Estimates for ideal, clean interfaces

| formula | theory | remark | ideal work of separation [J/m2] |
|---|---|---|---|
| Fm-3m Li3Sb(100) on Pm-3m Ca3PN(110) | surrogate r²SCAN+rVV10 | - | 1.2 |
| P6/mmm YGa2(0001) on Im-3m Li(100) | surrogate r²SCAN+rVV10 | - | 2.2 |
| YGe(010) deposited on Ta(110) | surrogate r²SCAN+rVV10 | - | 3.4 |
| Fm-3m LaS(100) on F-43m ZnS(110) | surrogate r²SCAN+rVV10 | this method failed a lab check: work of separation | 0.8 |
| I41/amd YVO4(110) on R-3c LaAlO3(11-20) | surrogate r²SCAN+rVV10 | - | 1.8 |
| I4/mmm In(101) on Pnma Ca2Si(001) | surrogate r²SCAN+rVV10 | this method failed a lab check: work of separation | 1.3 |
| Ta₂C(101̄0) deposited on SrMg₂Bi₂(101̄1) | surrogate r²SCAN+rVV10 | this method failed a lab check: work of separation | 2.1 |
| YGe₃(010) deposited on AuSn(101̄0) | surrogate r²SCAN+rVV10 | - | 1.8 |
| Pb(001)/Pd₂Si(0001) | surrogate r²SCAN+rVV10 | this method has passed no lab check, and failed one on pairs that react | 1.8 |
| Cu₃Au(110) deposited on BeF₂(101̄1) | surrogate r²SCAN+rVV10 | this method failed a lab check: work of separation | 0.6 |
| Fm-3m ThN(100) on R-3m HgIn(01-12) | surrogate r²SCAN+rVV10 | - | 1.7 |
| KF(100) deposited on Li₃NbO₄(100) | surrogate r²SCAN+rVV10 | - | 0.5 |
| fcc Co(111) deposited on ScRh₃(100) | surrogate r²SCAN+rVV10 | - | 4.2 |
| ZnAl₂O₄(110) deposited on NaBr(110) | surrogate r²SCAN+rVV10 | - | 0.7 |
| HoTe(100) deposited on WSi₂(101) | surrogate r²SCAN+rVV10 | - | 1.8 |
| P63/mmc PtSb(10-11) on F-43m GaP(110) | surrogate r²SCAN+rVV10 | this method failed a lab check: work of separation | 1.4 |
| Ba₂MgWO₆(110) deposited on MgB₇(010) | surrogate r²SCAN+rVV10 | - | 2.3 |
| Pt(111) deposited on HfIr₃(111) | surrogate r²SCAN+rVV10 | - | 5.3 |
| Im-3m Li(110) on Pnna SnWO4(010) | surrogate r²SCAN+rVV10 | this method failed a lab check: work of separation | 2.1 |
| Re(101̄0) deposited on Er(101̄1) | surrogate r²SCAN+rVV10 | - | 3.9 |
| YPd₃(100) deposited on Ni₂B(101) | surrogate r²SCAN+rVV10 | - | 3.6 |
| TmMg(110) deposited on ThRh₃(100) | surrogate r²SCAN+rVV10 | - | 4.3 |
| ZnAl₂Te₄(100) deposited on Ag₂ZnSnS₄(001) | surrogate r²SCAN+rVV10 | - | 0.3 |
| Cu₂CdSiSe₄(110) deposited on MnTe(101̄0) | surrogate r²SCAN+rVV10 | - | 0.3 |
| hexagonal MoS₂(0001) deposited on hexagonal CdS(0001)B | surrogate r²SCAN+rVV10 | - | 0.4 |
| Hf₃AlN(001) deposited on ThTe(110) | surrogate r²SCAN+rVV10 | - | 2.1 |
| Cmce Ga(100) on P42/nmc HgI2(001) | surrogate r²SCAN+rVV10 | this method failed a lab check: work of separation | 0.3 |
| Ti₂N(110) deposited on NdZn(110) | surrogate r²SCAN+rVV10 | - | 2.6 |
| BaNbO₃(100) deposited on HfSi₂(010) | surrogate r²SCAN+rVV10 | - | 2.2 |
| TaRu(101) deposited on HfGe₂(010) | surrogate r²SCAN+rVV10 | - | 3.7 |
| PrMg₂(100) deposited on Zr(101̄1) | surrogate r²SCAN+rVV10 | - | 2.4 |
| Au(111) deposited on MnTiO₃(0001) | surrogate r²SCAN+rVV10 | this method failed a lab check: work of separation | 1 |